A fitted model's guesses for real and hypothetical materials

ML-DFT-r2SCAN run on monoclinic Sr2O(SO4) (P21/c) finished: formation energy = -2.55 eV atom⁻¹
ML-DFT-r2SCAN run on orthorhombic Np2Ni3Si5 (Ibam) finished: estimated E_gap = 0.00 eV
ML-DFT-r2SCAN run on orthorhombic Pt4InSi3 (Pmn21) finished: electrical resistivity at 300 K = 41.1 μΩ-cm
ML-DFT-r2SCAN run on monoclinic Ag2ZrTe3 (C2/m) finished: total (electronic + ionic) dielectric constant = 20.7
ML-DFT-r2SCAN run on Os3Ag gate on a-HfO2 (remark: a learned potential made the glass) finished: work of adhesion Wad for rigid separation = 1.12 J m-2
ML-r²SCAN and r²SCAN+rVV10 run on Sr2O3 (Cmcm) finished: total (electronic + ionic) dielectric constant = 14.4
ML-DFT-r2SCAN run on crystalline Nb3Os gate on a-HfSiO4 (remark: a learned potential made the glass) finished: work of adhesion Wad for rigid separation = 2.32 J m-2
ML-HSE06 + spin-orbit coupling run on AlxGa1−xAs (x = 0.1875)/InxAl1−xP (x = 0.125) grown on InP(001) (remark: this method failed a lab check) finished: band offset VBM(Al0.1875Ga0.8125As) − VBM(In0.125Al0.875P) = 0.65 eV